Estimates, from a fitted model

compound | ML-estimated atomic volume [Å³]
Pr2Pd3Se2: 21.3
Na2H16TeO12: 8.89
Gd2Si3Mo3S18: 22.7
C₇O₆CuCl₃N₂: 15.87
MnEuPb: 27.2
NdV5O14: 13.64
Mn₆N: 11.87
Cr₂Si₃Cu₃O₁₂: 9.97
TlC₅S₄Cl₄: 22.1
Co₉S₄Cl₆O₁₄: 15.03
Mn₄Ga₂₀S: 17.29
K₂CuV₄O₁₂: 14.54
HfSi₀.₀₃PtSn₀.₉₇ (space group F4̄3m, #216): 20.9
K₃RhF₆: 16.51
Al4EuGe2Rh: 19.16
Cs2Cd2Pd3F12: 16.83